Machine-learning estimates, not calculations

When a Sn-on-Mg substitution complexed with a Ge-on-Mg substitution in B1 magnesium oxide is calculated with ML-estimated HSE, the pairing energy (Ge_Mg (q = 0) + Sn_Mg (q = +2) ⇌ (Ge_Mg–Sn_Mg) (q = +2), positive if bound) is 0.33 eV.
We ran estimated HSE on interstitial Ti complexed with interstitial Na in anatase (titanium dioxide) and found that its pairing energy (Na_i (q = +1) + Ti_i (q = +3) ⇌ (Na_i–Ti_i) (q = +4), positive if bound) is -0.26 eV.
When a Sn-on-Al substitution complexed with a F-on-O substitution in α-alumina is calculated with ML-predicted HSE, the pairing energy (Fermi level at the valence band maximum, positive if bound) is -0.59 eV.
When a S-site vacancy complexed with a Br-on-S substitution in 2H-tungsten disulfide is calculated with ML-predicted HSE, the pairing energy (neutral pair from neutral constituents, positive if bound) is 0.99 eV.
When interstitial O complexed with a Be-on-Ge substitution in zinc-blende Si0.5Ge0.5 [F-43m, no. 216] (modeled as an ordered alloy) is calculated with surrogate HSE, the pairing energy (Fermi level in the middle of the gap, positive if bound) is 0.5 eV.
When a Ga-on-In substitution complexed with a B-on-In substitution in cubic indium oxide is calculated with surrogate HSE, the pairing energy (B_In (q = +1) + Ga_In (q = 0) ⇌ (B_In–Ga_In) (q = +1), positive if bound) is 0.22 eV.
When Lu on In's site next to Ta on In's site in zinc-blende InP [F-43m] is calculated with surrogate HSE, the pairing energy (Fermi level in the middle of the gap, positive if bound) is 0.02 eV.
When a Se-on-N substitution complexed with a Re-on-Si substitution in beta-silicon nitride is calculated with surrogate HSE, the pairing energy (Re_Si (q = -1) + Se_N (q = +1) ⇌ (Re_Si–Se_N) (q = 0), positive if bound) is 1.67 eV.